Estimated by a model fitted to DFT

crystal  theory  remark  result
cubic VRh3(100)/cubic PdCu3(110)  ML-predicted r2SCAN+rVV10  -  work of interfacial separation 4.34 J/m^2
tetragonal Cr5B3(001)/cubic Co2FeSi(100)  ML-predicted r2SCAN+rVV10  -  work of interfacial separation 6.74 J/m^2
tetragonal Ta2Ni(101)/silica(001) (P41212)  ML-predicted r2SCAN+rVV10  this method failed a lab check: work of separation  work of interfacial separation 2.92 J/m^2
Cmmm Ta5B6(010) on Pnma Co2Si(100)  ML-predicted r2SCAN+rVV10  -  work of interfacial separation 5.85 J/m^2
F-43m NiMnSb(111) on Pbcn Mo2C(101)  ML-predicted r2SCAN+rVV10  -  work of interfacial separation 3.98 J/m^2
orthorhombic zirconium digermanide (010)/tetragonal tetrapalladium sulfide (100)  ML-predicted r2SCAN+rVV10  -  work of interfacial separation 3.88 J/m^2
NiAl(110) on In2O3(11−20) (corundum structure)  ML-predicted r2SCAN+rVV10  this method failed a lab check: a work of adhesion's change between two substrates  work of separation (WoS) 1.91 J/m^2
rhombohedral RbTbSe2(10-14)/cubic lead telluride (110)  ML-predicted r2SCAN+rVV10  -  work of interfacial separation 0.43 J/m^2
P63/mmc Ti(10-10) on Pmc21 AlInN2(100) [wurtzite (11-20)]  ML-predicted r2SCAN+rVV10  this method failed a lab check: work of separation  work of interfacial separation 4.13 J/m^2
rhombohedral CuRhO2(01-12)/cubic cadmium sulfide (100)  ML-predicted r2SCAN+rVV10  -  work of interfacial separation 1.29 J/m^2
monoclinic niobium diantimonide (20-1)/tetragonal TiGa3(101)  ML-predicted r2SCAN+rVV10  -  work of interfacial separation 2.13 J/m^2
film of sodium(110) on N-terminated Ti3AlN(001) (antiperovskite type)  ML-predicted r2SCAN+rVV10  this method has passed no lab check, and failed one on pairs that react  work of separation (WoS) 0.84 J/m^2